Machine-learning estimates, not calculations

At the surrogate HSE06 level, substitutional nickel on the aluminum sublattice beside a F_O substitution in α-Al2O3 (remark: shallow levels aren't counted) shows a ε(+1/0) referenced to the valence band edge of 1.43 eV.
At the estimated HSE06 level, a complex of the In-on-Si substitution and N at an interstitial site at nearest-neighbour separation in HfSiO4 [I41/amd] (remark: shallow levels aren't counted) shows a transition level above valence band (-2/-3) of 5.36 eV.
At the ML-estimated HSE06 level, Lu on Ga's site next to Mn on Ga's site in wurtzite GaN (remark: shallow levels aren't counted) shows a location of ε(+2/+1) above the valence band edge of 0.39 eV.
According to ML-HSE06, the nearest-neighbour configuration of the S_Si substitutional defect and Se substituting for C in 4H-SiC [P63mc] (remark: shallow levels aren't counted) has a E(+1/0) − E_VBM of 2.54 eV.
At the estimated HSE06 level, a nearest-neighbor pair of Sn at a C site and In at a C site in cubic diamond (C) (remark: shallow levels aren't counted) shows a +1/0 thermodynamic level (from VBM) of 3.01 eV.
According to ML-predicted HSE06, a nearest-neighbor pair of substitutional tin on the aluminum sublattice and a Ga_Al substitution in wurtzite AlN (remark: shallow levels aren't counted) has a ε(+1/-1) referenced to the valence band edge of 4.49 eV.
At the estimated HSE06 level, a V_Be vacancy beside rhenium in place of one beryllium atom in wurtzite BeO (remark: shallow levels aren't counted) shows a transition level for -2/-3 relative to the VBM of 8.45 eV.
According to ML-predicted HSE06, an interstitial C atom paired with C on the In sublattice at nearest-neighbour distance in bixbyite In2O3 [Ia-3] (remark: shallow levels aren't counted) has a +3/+1 level, VBM-referenced of 2.16 eV.
According to ML-estimated HSE06, Hf substituting for La paired with an extra, interstitial Na atom in A-type La2O3 (remark: shallow levels aren't counted) has a -1/-2 level, VBM-referenced of 5.28 eV.
At the surrogate HSE06 level, interstitial Mn next to interstitial vanadium (V, which isn't a vacancy) in monoclinic HfO2 [P21/c] (remark: shallow levels aren't counted) shows a (3+/2+) level relative to the valence band maximum of 2.7 eV.
According to estimated HSE06, C on O's site next to Ta on Ce's site in fluorite CeO2 (remark: shallow levels aren't counted) has a transition level above valence band (+7/+5) of 1.67 eV.
At the ML-predicted HSE06 level, a Cr_i interstitial beside a Lu atom occupying a Zr site in monoclinic ZrO2 [P21/c] (remark: shallow levels aren't counted) shows a thermodynamic charge transition level (+1/0) from the valence band of 2.95 eV.
At the ML-HSE06 level, Pd on the Si site beside Pd replacing a Si atom in silicon (remark: shallow levels aren't counted) shows a transition level for +1/0 relative to the VBM of 0.27 eV.
At the ML-predicted HSE06 level, a single F interstitial and an interstitial Cu atom side by side in α-quartz SiO2 (remark: shallow levels aren't counted) shows a transition level above valence band (0/-2) of 6.74 eV.
At the surrogate HSE06 level, the nearest-neighbour pair of In at a site normally held by Ge and F substituting for Ge in diamond-cubic Ge (remark: shallow levels aren't counted) shows a position of the +1/0 level above the VBM of 0.37 eV.
At the ML-predicted HSE06 level, the nearest-neighbour configuration of Te occupying one O site and a single F atom replacing O in argutite (GeO2) (remark: shallow levels aren't counted) shows a +5/+3 ionization level above the VBM of 0.22 eV.
According to ML-estimated HSE06, Na replacing a Si atom paired with a Ni_i interstitial in orthorhombic Si2N2O (remark: shallow levels aren't counted) has a (-1/-2) level measured from the valence band maximum of 3.12 eV.
According to ML-HSE06, Te at a site normally held by F as a nearest neighbour of As occupying one F site in fluorite CaF2 (remark: shallow levels aren't counted) has a transition level above valence band (0/-1) of 4.98 eV.
According to surrogate HSE06, a complex of hafnium substituting for zirconium and nitrogen on the oxygen site in ZrSiO4 [I41/amd] (remark: shallow levels aren't counted) has a thermodynamic charge transition level (+1/0) from the valence band of 1.55 eV.
At the ML-HSE06 level, an extra H atom between lattice sites next to an extra Cr atom between lattice sites in wurtzite ZnO (remark: shallow levels aren't counted) shows a transition level above valence band (+3/+2) of 0.99 eV.
According to surrogate HSE06, antimony in place of one zinc atom beside cadmium replacing a zinc atom in zinc-blende ZnSe (remark: shallow levels aren't counted) has a +1/0 charge-state transition energy above the VBM of 1.94 eV.
At the ML-estimated HSE06 level, tantalum substituting for boron beside a N_B substitution in bulk hexagonal BN (remark: shallow levels aren't counted) shows a +1/0 ionization level above the VBM of 2.85 eV.
At the ML-predicted HSE06 level, a complex of Ge on the Ga sublattice and Cu at an interstitial site at nearest-neighbour separation in β-Ga2O3 (remark: shallow levels aren't counted) shows an energy of the +3/+2 transition above the valence band top of 1.46 eV.
According to ML-estimated HSE06, a complex of an extra, interstitial cobalt atom and an extra, interstitial hydrogen atom in rock-salt MgO (remark: shallow levels aren't counted) has a E(+3/+2) − E_VBM of 2.34 eV.